Machine-learning estimates, not calculations

ML-predicted r²SCAN+rVV10 run on TiN (100) covered by Ru2Si (010) finished: W_sep = 2.9 J m-2
ML-predicted r²SCAN+rVV10 run on I4/mcm AgAuF4(100) on I4/mmm Sr2TiO4(001) finished: W_sep = 0.9 J m-2